Estimates, from a fitted model

Columns: ML-estimated atomic volume [Å³]; ML-estimated bulk modulus [GPa]
CaAg20B8Cl: 15.3 102
K4Fe3Ag9Sn2Cl27: 25 22.8
La5Hg3Cl: 30 52
MnH7Na3NO7: 9.8 30.7
N5H3ClITe: 16.7 13.0
KBiP2O7 [P2_1/c, No. 14]: 14.2 47.0
Hf3Co3AgF20: 14.9 31.8
Zn7Os9Sb8: 17.7 148